Estimated by a model fitted to DFT

[estimated r2SCAN+rVV10] oP10-CrB4(101) grown on tetragonal NbP(001): work of separation per unit area = 4.56 J m⁻²
[estimated r2SCAN+rVV10] P6/mmm SrPd5(11-21) on P63/mmc Mo2GaC(0001): work of separation per unit area = 3.99 J m⁻²
[estimated r2SCAN+rVV10] cubic PdCu3(111) grown on cubic YPd3(111): work of separation per unit area = 3.17 J m⁻²
[estimated r2SCAN+rVV10] Pb(111)–Li3PO4(010) (lithiophosphate type) interface (remark: this method failed a lab check: a work of adhesion's change between two substrates): interface separation energy = 0.35 J m⁻²
[estimated r2SCAN+rVV10] pyrite-type PdAs2(100) grown on orthorhombic SrZrO3(010) (remark: this method failed a lab check: work of separation): work of separation per unit area = 0.9 J m⁻²
[estimated r2SCAN+rVV10] orthorhombic BaSi2O5(100) grown on hexagonal ZnS(0001)A [4H polytype]: work of separation per unit area = 0.23 J m⁻²
[estimated r2SCAN+rVV10] orthorhombic Ti3B4(001) grown on α-V3S(101): work of separation per unit area = 4.07 J m⁻²
[estimated r2SCAN+rVV10] hexagonal Hf2S(10-10) grown on hexagonal WSe2(0001) (remark: this method failed a lab check: work of separation): work of separation per unit area = 0.31 J m⁻²
[estimated r2SCAN+rVV10] perovskite Ti3AlC(100) grown on rhombohedral HgIn(10-14): work of separation per unit area = 2 J m⁻²
[estimated r2SCAN+rVV10] tetragonal HfH2(101) grown on orthorhombic SrBi2Ta2O9(100) (remark: this method failed a lab check: work of separation): work of separation per unit area = 2.47 J m⁻²
[estimated r2SCAN+rVV10] tetragonal NbTe4(111) grown on hexagonal ZrB2(10-11): work of separation per unit area = 2.04 J m⁻²
[estimated r2SCAN+rVV10] cubic YSb(100) grown on hexagonal BN(0001) (remark: this method failed a lab check: work of separation): work of separation per unit area = 0.3 J m⁻²
[estimated r2SCAN+rVV10] tetragonal Sr2TiO4(001) grown on cubic PbTiO3(110): work of separation per unit area = 1.02 J m⁻²
[estimated r2SCAN+rVV10] Pm-3m FeRh(110) on Fm-3m SrSe(100) (remark: this method failed a lab check: work of separation): work of separation per unit area = 1.41 J m⁻²
[estimated r2SCAN+rVV10] tetragonal ZrS(001) grown on rhombohedral ZnTiO3(0001) (remark: this method failed a lab check: work of separation): work of separation per unit area = 0.6 J m⁻²
[estimated r2SCAN+rVV10] rhombohedral LiPb(10-11) grown on cubic ZnSe(100) (remark: this method failed a lab check: work of separation): work of separation per unit area = 1.11 J m⁻²